Estimated by a model fitted to DFT

ML-r²SCAN+rVV10 gives Au(001) on Mo2N(100) (anti-anatase structure) (remark: this method has passed no lab check, and failed one on pairs that react) a work of separation of 2.78 J/m^2.
ML-r²SCAN+rVV10 gives Cu2HgGeS4(001) on a PbS(100) substrate a work of separation of 0.5 J/m^2.
ML-r²SCAN+rVV10 gives Ir(100) on a Li3TaO4(001) substrate (remark: this method failed a lab check: work of separation) a work of separation of 1.37 J/m^2.
ML-r²SCAN+rVV10 predicts that V3S(101) on a NaRhO2(0001) substrate (remark: this method failed a lab check: work of separation) has a work of separation of 0.78 J/m^2.
ML-r²SCAN+rVV10 gives P42/nmc ZrO2(100) on Fd-3m C(100) a work of separation of 1.35 J/m^2.
ML-r²SCAN+rVV10 predicts that HoTe(100) on an In(101) substrate has a work of separation of 0.96 J/m^2.
ML-r²SCAN+rVV10 gives CoSn(10-10) on a Zr3AlN(021) substrate a work of separation of 3.34 J/m^2.
ML-r²SCAN+rVV10 predicts that SrMg(110) on a Hf2S(0001) substrate has a work of separation of 2.39 J/m^2.
ML-r²SCAN+rVV10 gives Pm-3m MgAu(100) on Pmc21 AlInN2(110) [wurtzite (10-10)] (remark: this method failed a lab check: work of separation) a work of separation of 1.99 J/m^2.
ML-r²SCAN+rVV10 predicts that Cmcm SrSn(010) on P42/mnm MnO2(101) (remark: this method failed a lab check: work of separation) has a work of separation of 2.04 J/m^2.
ML-r²SCAN+rVV10 gives NbO(100) on a SiC(100) (F-43m) substrate (remark: this method failed a lab check: work of separation) a work of separation of 5.46 J/m^2.
ML-r²SCAN+rVV10 gives tetragonal MoO2(100) on a PtAl(110) substrate a work of separation of 1.93 J/m^2.
ML-r²SCAN+rVV10 predicts that the SrF2(110)/Ni(001) interface (remark: this method failed a lab check: a work of adhesion's change between two substrates) has a work of separation of 0.62 J/m^2.
ML-r²SCAN+rVV10 gives RbHoSe2(10-14) on a RbLuO2(10-14) substrate a work of separation of 0.68 J/m^2.
ML-r²SCAN+rVV10 gives Nb(100) on a Ru4Si3(001) substrate a work of separation of 4.59 J/m^2.
ML-r²SCAN+rVV10 predicts that Pm-3m YMg(100) on P-62m Pd2Ge(10-10) has a work of separation of 3.45 J/m^2.
ML-r²SCAN+rVV10 predicts that TiIr3(111) on a SrMg2Sb2(0001) substrate (remark: this method failed a lab check: work of separation) has a work of separation of 2.15 J/m^2.
ML-r²SCAN+rVV10 predicts that Cs2O(0001) on a CaSO4(100) substrate has a work of separation of 0.4 J/m^2.
ML-r²SCAN+rVV10 gives Ni(110) on an YH2(110) substrate a work of separation of 2.68 J/m^2.
ML-r²SCAN+rVV10 predicts that Ta2Ni(110) on an AuSn(10-11) substrate has a work of separation of 3.59 J/m^2.
ML-r²SCAN+rVV10 gives PtIn2(111) on a Ga(001) substrate a work of separation of 1.59 J/m^2.
ML-r²SCAN+rVV10 predicts that Ca3SnO(100) on an OsSi(100) substrate has a work of separation of 2.03 J/m^2.
ML-r²SCAN+rVV10 predicts that Ti2InN(10-10) on a NiS(10-11) substrate has a work of separation of 1.79 J/m^2.
ML-r²SCAN+rVV10 predicts that AlB2-type YSi2(10-11) on a Pd5B2(100) substrate has a work of separation of 2.92 J/m^2.
ML-r²SCAN+rVV10 gives P4/mbm V3B2(110) on P4/nmm LaSF(101) (remark: this method failed a lab check: work of separation) a work of separation of 2.09 J/m^2.
ML-r²SCAN+rVV10 predicts that Mg(0001) on a V2O5(001) substrate (remark: this method failed a lab check: work of separation) has a work of separation of 3.16 J/m^2.
ML-r²SCAN+rVV10 gives Pb3O4(110) on a ThO2(111) substrate a work of separation of 0.56 J/m^2.
ML-r²SCAN+rVV10 gives P63/mmc TaS2(0001) on Im-3m K(111) a work of separation of 1.5 J/m^2.
ML-r²SCAN+rVV10 predicts that Ti3O(0001) on an In2Ge2O7(010) substrate (remark: this method failed a lab check: work of separation) has a work of separation of 3.93 J/m^2.
ML-r²SCAN+rVV10 gives Mg(10-10) on a TaB2(10-11) substrate a work of separation of 1.85 J/m^2.
ML-r²SCAN+rVV10 gives rhombohedral MoS2(0001) on an InP(110) substrate a work of separation of 0.26 J/m^2.
ML-r²SCAN+rVV10 gives the BeO(10−10)/Pb(111) interface (remark: this method failed a lab check: a work of adhesion's change between two substrates) a work of separation of 0.4 J/m^2.